According to an ML model of a dielectric-dependent hybrid + SOC, the interface of BiSc0.25Al0.75O3 with CaHfO3 (substrate: KTaO3(001)) (remark: this method failed a lab check) has a valence band discontinuity ΔEv (positive if higher in the first layer) of 1.0 eV.
At the ML model of a dielectric-dependent hybrid + SOC level, β-Al0.25In0.5Ga1.25O3/β-Al0.25Ga1.75O3 on β-Ga2O3(001) (remark: this method failed a lab check) shows a valence band discontinuity ΔEv (positive if higher in the first layer) of 0.2 eV.